amorphous SiTaOxNy (Si:Ta = 93:7, O:N = 84:16) / ML-r²SCAN (remark: a learned potential made the glass) / formation energy -2.5 eV per atom
amorphous Sr0.44Y0.32Si0.24O1.4 / ML-r²SCAN (remark: a learned potential made the glass) / formation energy -3.3 eV per atom
amorphous Ge0.07As0.18Sb0.11S0.64 / ML-r2SCAN+D3 (remark: a learned potential made the glass) / formation energy -0.1 eV per atom
amorphous Al0.74La0.15Si0.11O1.555 / ML-r²SCAN (remark: a learned potential made the glass) / formation energy -3.2 eV per atom
amorphous Ge0.3Sb0.24S0.46 / ML-r2SCAN+D3 (remark: a learned potential made the glass) / formation energy -0.1 eV per atom
amorphous Si68Y32 oxide / ML-r²SCAN (remark: a learned potential made the glass) / formation energy -3.2 eV per atom
amorphous As0.3Sb0.28Te0.42 / ML-r2SCAN+D3 (remark: a learned potential made the glass) / formation energy 0.1 eV per atom
amorphous Ge0.28As0.21Se0.51 / ML-r2SCAN+D3 (remark: a learned potential made the glass) / formation energy -0.1 eV per atom
amorphous Al0.64Si0.28Ti0.08O1.68 / ML-r²SCAN (remark: a learned potential made the glass) / formation energy -3.1 eV per atom
amorphous Si0.28Sb0.04Te0.26S0.42 / ML-r2SCAN+D3 (remark: a learned potential made the glass) / formation energy -0.4 eV per atom
amorphous As0.22Sb0.09Se0.15S0.54 / ML-r2SCAN+D3 (remark: a learned potential made the glass) / formation energy 0.0 eV per atom
amorphous Si55Ti45 oxide / ML-r²SCAN (remark: a learned potential made the glass) / formation energy -2.9 eV per atom
amorphous Sb0.45Se0.08S0.47 / ML-r2SCAN+D3 (remark: a learned potential made the glass) / formation energy -0.2 eV per atom
amorphous As0.19Sb0.25Te0.46Se0.1 / ML-r2SCAN+D3 (remark: a learned potential made the glass) / formation energy 0.0 eV per atom
amorphous Si0.92Sr0.08O1.92 / ML-r²SCAN (remark: a learned potential made the glass) / formation energy -2.9 eV per atom
amorphous Sc0.19Se0.81 / ML-r2SCAN+D3 (remark: a learned potential made the glass) / formation energy -0.4 eV per atom
amorphous SiTaOxNy (Si:Ta = 70:30, O:N = 86:14) / ML-r²SCAN (remark: a learned potential made the glass) / formation energy -2.6 eV per atom
amorphous Si0.26As0.16Te0.37Se0.21 / ML-r2SCAN+D3 (remark: a learned potential made the glass) / formation energy -0.1 eV per atom
amorphous YMgOxNy (Y:Mg = 72:28, O:N = 82:18) / ML-r²SCAN (remark: a learned potential made the glass) / formation energy -2.9 eV per atom
amorphous Sc0.51Si0.36La0.13O1.68 / ML-r²SCAN (remark: a learned potential made the glass) / formation energy -3.4 eV per atom
amorphous Al0.44Mg0.32Si0.24O1.46 / ML-r²SCAN (remark: a learned potential made the glass) / formation energy -3.0 eV per atom
amorphous TiSiOxNy (Ti:Si = 62:38, O:N = 78:22) / ML-r²SCAN (remark: a learned potential made the glass) / formation energy -2.5 eV per atom
LaSiAlOx glass (La:Si:Al = 47:44:9) / ML-r²SCAN (remark: a learned potential made the glass) / formation energy -3.4 eV per atom
amorphous La0.4Al0.3Si0.18Ta0.12O1.71 / ML-r²SCAN (remark: a learned potential made the glass) / formation energy -3.4 eV per atom
amorphous Ga0.12Ge0.3Se0.58 / ML-r2SCAN+D3 (remark: a learned potential made the glass) / formation energy -0.3 eV per atom
amorphous Si0.77Mg0.23O1.77 / ML-r²SCAN (remark: a learned potential made the glass) / formation energy -2.9 eV per atom
amorphous Ga0.13Si0.1Te0.77 / ML-r2SCAN+D3 (remark: a learned potential made the glass) / formation energy 0.0 eV per atom
amorphous Ga0.04Ge0.19Si0.12Te0.65 / ML-r2SCAN+D3 (remark: a learned potential made the glass) / formation energy 0.0 eV per atom
amorphous Ge0.15Si0.27Te0.12Se0.46 / ML-r2SCAN+D3 (remark: a learned potential made the glass) / formation energy -0.2 eV per atom
amorphous Ga0.08Ge0.1As0.37Te0.45 / ML-r2SCAN+D3 (remark: a learned potential made the glass) / formation energy 0.0 eV per atom
amorphous SiScAlOxNy (Si:Sc:Al = 58:35:7, O:N = 83:17) / ML-r²SCAN (remark: a learned potential made the glass) / formation energy -2.8 eV per atom
amorphous Al0.57Ti0.43O1.715 / ML-r²SCAN (remark: a learned potential made the glass) / formation energy -3.0 eV per atom